Approximate values from a learned model for known or invented materials (not simulated directly):

ML-r²SCAN run on K5Rb3H8 [R-3m] finished: electron effective mass m* = 0.53 m₀